Surrogate-model predictions

When SiC<sub>2</sub>N<sub>4</sub> (100) (Pn-3m) grown on BaHBr (001) (P4/nmm) is calculated with ML-estimated r²SCAN+rVV10, the separation work is 0.5 J m⁻².

When RuO<sub>2</sub> (110) (P4<sub>2</sub>/mnm) grown on FeB (110) (Pnma) is calculated with ML-estimated r²SCAN+rVV10, the separation work is 3 J m⁻².

When Pnma SrRuO3(010) on Im-3m Cs(100) is calculated with ML-estimated r²SCAN+rVV10, the separation work is 1.7 J m⁻².

When Cmcm ScGe2(010) on I4/mcm RbN3(001) is calculated with ML-estimated r²SCAN+rVV10 (remark: this method failed a lab check: work of separation), the separation work is 0.9 J m⁻².

When IrGe (001) (Pnma) grown on PbO (100) (Pbcm) is calculated with ML-estimated r²SCAN+rVV10 (remark: this method failed a lab check: work of separation), the separation work is 0.5 J m⁻².

We ran ML-estimated r²SCAN+rVV10 on Hf<sub>5</sub>Al<sub>3</sub>N (10-10) (P6<sub>3</sub>/mcm) grown on Ag<sub>2</sub>O (110) (Pn-3m) (remark: this method failed a lab check: work of separation) and found that its separation work is 4.9 J m⁻².

We ran ML-estimated r²SCAN+rVV10 on LaVO<sub>4</sub> (001) (P2<sub>1</sub>/c) grown on LuNbO<sub>4</sub> (22-1) (C2/c) and found that its separation work is 1.3 J m⁻².

We ran ML-estimated r²SCAN+rVV10 on SrAg<sub>5</sub> (11-21) (P6/mmm) grown on K<sub>2</sub>S<sub>3</sub> (010) (Cmc2<sub>1</sub>) (remark: this method failed a lab check: work of separation) and found that its separation work is 1.3 J m⁻².

When CoPt (101) (P4/mmm) grown on RbErS<sub>2</sub> (10-14) (R-3m) is calculated with ML-estimated r²SCAN+rVV10 (remark: this method failed a lab check: work of separation), the separation work is 1.2 J m⁻².

We ran ML-estimated r²SCAN+rVV10 on Ca (111) (Fm-3m) grown on Ta<sub>3</sub>B<sub>2</sub> (111) (P4/mbm) and found that its separation work is 2.5 J m⁻².

When FeAl<sub>6</sub> (001) (Cmcm) grown on Y<sub>4</sub>C<sub>5</sub> (010) (Pbam) is calculated with ML-estimated r²SCAN+rVV10, the separation work is 2.7 J m⁻².

When BN (110) (F-43m) grown on ZrO<sub>2</sub> (100) (P4<sub>2</sub>/nmc) is calculated with ML-estimated r²SCAN+rVV10, the separation work is 2.4 J m⁻².

We ran ML-estimated r²SCAN+rVV10 on Fm-3m Ni(111) on P-3m1 CaI2(0001) (remark: this method failed a lab check: work of separation) and found that its separation work is 0.4 J m⁻².

We ran ML-estimated r²SCAN+rVV10 on CrB<sub>4</sub> (100) (Pnnm) grown on RuS<sub>2</sub> (100) (Pa-3) (remark: this method failed a lab check: work of separation) and found that its separation work is 3.2 J m⁻².

We ran ML-estimated r²SCAN+rVV10 on LuS (100) (Fm-3m) grown on TaC (100) (Fm-3m) and found that its separation work is 1.4 J m⁻².

We ran ML-estimated r²SCAN+rVV10 on AlB<sub>2</sub> (0001) (P6/mmm) grown on RbAlF<sub>4</sub> (100) (P4/mbm) (remark: this method failed a lab check: work of separation) and found that its separation work is 0.5 J m⁻².

When Pt (111) (Fm-3m) grown on Sr<sub>3</sub>V<sub>2</sub>O<sub>8</sub> (01-12) (R-3m) is calculated with ML-estimated r²SCAN+rVV10 (remark: this method failed a lab check: work of separation), the separation work is 0.9 J m⁻².

When Fm-3m Ir(100) on P63/mmc WB2(0001) is calculated with ML-estimated r²SCAN+rVV10, the separation work is 7.2 J m⁻².

When In (001) (I4/mmm) grown on LiPd (10-10) (P-6m2) is calculated with ML-estimated r²SCAN+rVV10, the separation work is 2.6 J m⁻².

When Ir<sub>3</sub>Si (101) (I4/mcm) grown on Pd<sub>3</sub>Te<sub>2</sub> (010) (Cmcm) is calculated with ML-estimated r²SCAN+rVV10, the separation work is 2.6 J m⁻².

We ran ML-estimated r²SCAN+rVV10 on BaMg<sub>2</sub>Sb<sub>2</sub> (0001) (P-3m1) grown on NaBr (100) (Fm-3m) and found that its separation work is 0.4 J m⁻².

When ZrGe (001) (Pnma) grown on TaNi<sub>3</sub> (010) (Pmmn) is calculated with ML-estimated r²SCAN+rVV10, the separation work is 3.6 J m⁻².

When In (101)/OsO<sub>2</sub> (101) is calculated with ML-estimated r²SCAN+rVV10 (remark: this method has passed no lab check, and failed one on pairs that react), the ideal work of separation (W<sub>sep</sub>) is 1.4 J m⁻².

When HfTe<sub>2</sub> (0001) (P-3m1) grown on TiSi<sub>2</sub> (001) (Cmcm) is calculated with ML-estimated r²SCAN+rVV10, the separation work is 0.5 J m⁻².

When ZrAl<sub>3</sub> (101) (I4/mmm) grown on K<sub>2</sub>O (111) (Fm-3m) is calculated with ML-estimated r²SCAN+rVV10 (remark: this method failed a lab check: work of separation), the separation work is 0.5 J m⁻².

We ran ML-estimated r²SCAN+rVV10 on Pm-3m PbTiO3(100) on I-42m Cu2CdGeTe4(001) and found that its separation work is 0.7 J m⁻².

When TaB<sub>2</sub> (10-11) (P6/mmm) grown on NiS (11-20) (R3m) is calculated with ML-estimated r²SCAN+rVV10, the separation work is 2 J m⁻².

When Ru (10-10) (P6<sub>3</sub>/mmc) grown on Ni<sub>3</sub>B (010) (Pnma) is calculated with ML-estimated r²SCAN+rVV10, the separation work is 5.9 J m⁻².

When Ca (100) (Fm-3m) grown on NbAu<sub>2</sub> (10-10) (P6/mmm) is calculated with ML-estimated r²SCAN+rVV10, the separation work is 3 J m⁻².

When Ta<sub>2</sub>Se<sub>3</sub> (10-1) (P2<sub>1</sub>/m) grown on Mg (10-10) (P6<sub>3</sub>/mmc) is calculated with ML-estimated r²SCAN+rVV10, the separation work is 0.7 J m⁻².

We ran ML-estimated r²SCAN+rVV10 on Pm-3m ScPd3(100) on Fd-3m Ti2C(100) and found that its separation work is 3.3 J m⁻².

We ran ML-estimated r²SCAN+rVV10 on Hf<sub>5</sub>Te<sub>4</sub> (110) (I4/m) grown on Pd<sub>3</sub>B (001) (Pnma) and found that its separation work is 2 J m⁻².